Output of a DFT surrogate:

compound; space group; functional; remark; estimated Eg [eV]
Bi2CoO6; Pnnm; ML-HSE; -; 0.00
Sr₂BeZrTe₅; #36; ML-HSE; -; 0.69
Mg₂Ta₂O₇; #12; ML-DD-RSH-CAM; -; 7.72
Cr₂₃ReAg₈N₃₂; #1; ML-HSE; -; 0.21
PtMnSe₄; #10; ML-HSE; -; 0.00
ordered Sn₀.₈Ge₀.₂S; #79; ML-HSE; -; 0.65
sodium cyanamide; #12; ML-HSE; -; 4.55
Rb2PdO2; Immm; ML-HSE; -; 3.06
ScHfPd₄; #12; ML-HSE; -; 0.00
C₂₈H₃₄Hf₄O₄; #2; ML-HSE; -; 3.14
SrCaGe₂N₄; #82; ML-HSE; -; 3.88
MgHg4Zn3S8; P-4; ML-HSE; -; 1.81
Y₄SeS₂; #166; ML-HSE; -; 0.00
Lu₂RuO₅; #14; ML-HSE; -; 1.83
Li₄NiSn₄O₁₂; #7; ML-DD-r²SCANH with spin-orbit coupling; -; 3.09
Rb2SiBr4; P21/m; ML-HSE; -; 4.05
Y6ScTe8; Fm-3m; ML-HSE; -; 0.00
Zn₃Bi₂P₂Se₇; #146; ML-HSE; -; 1.60
WO₂(ClO₄)₂; #2; ML-HSE; -; 4.25
TiW₁₇S₃₆; #187; ML-HSE06+D3; -; 0.14
Rb₆Ba₃Al₄Bi₂Se₂₁; #139; ML-HSE; -; 2.01
Ba(AsF6)2; I-42d; ML-HSE; -; 8.36
DyGeO₄; #2; ML-HSE; 4f levels left out; 5.02
Li₂(SH)(SeH); #6; ML-HSE; -; 4.32
ordered Mg₀.₅Cd₀.₅Te; #31; ML-HSE; -; 2.36
Mg₄NiS₅; #12; ML-HSE; -; 2.75
Ba₂CdZnO₂Se₂; #156; an ML model of an optimally tuned hybrid with spin-orbit coupling; -; 3.32
BaLaNiNbO₆; #1; ML-HSE; -; 4.56
HgGaSnSi₄As₃; #1; ML-G0W0 with spin-orbit coupling; -; 1.04
YMg₃N₃; #166; ML-HSE; -; 2.75
Fr₂Np₂O₇; #7; ML-G0W0 with spin-orbit coupling; -; 2.86
BaMg3Al2W2O12; P21; ML-HSE; -; 1.76